## Sc6SnTe5 [C2/m, #12]
ML-r2SCAN results
intraband plasma energy at the r2SCAN level: 3.8 eV

## CaAuZn3 [Cmcm]
ML-r2SCAN results
free-carrier plasma frequency: 5.5 eV

## Fe2PdZn4 [I4/mmm, #139]
ML-r2SCAN results
free-carrier plasma frequency: 4.3 eV

## FeGa6Ru5 [Immm, #71]
ML-r2SCAN results
free-carrier plasma frequency: 3.7 eV

## AlAuSc2 [Amm2, #38]
ML-r2SCAN results
free-carrier plasma frequency: 3.8 eV

## Nb2Pd9SiTa [P4/mmm, #123]
ML-r2SCAN results
free-carrier plasma frequency: 3.7 eV

## TiAuRhAl [F-43m]
ML-r2SCAN results
free-carrier plasma frequency: 4.5 eV

## Ge6Pd3Rh16Sb5Y6 [Cm, #8]
ML-r2SCAN results
free-carrier plasma frequency: 2.5 eV

## Ga12MgY4 [Im-3m, #229]
ML-r2SCAN+rVV10 results
free-carrier plasma frequency: 4.4 eV

## MgHf4Ru5 [P4/mmm]
ML-r2SCAN results
free-carrier plasma frequency: 4.9 eV

## CsRbGe12Sb12Ir4Rh4 [Im-3]
ML-r2SCAN results
free-carrier plasma frequency: 1.6 eV

## Ag2AlSc8 [P3m1, #156]
ML-r2SCAN results
free-carrier plasma frequency: 1.3 eV

## AuBa2Fe7MgPd3 [Imm2, #44]
ML-r2SCAN results
free-carrier plasma frequency: 3.0 eV

## Rh5RuZr6 [Cmmm, #65]
ML-r2SCAN results
free-carrier plasma frequency: 5.2 eV

## S2Te2Y3 [C2/m, #12]
ML-r2SCAN results
free-carrier plasma frequency: 2.8 eV

## NiSbSc [F-43m, #216]
ML-r2SCAN results
free-carrier plasma frequency: 1.0 eV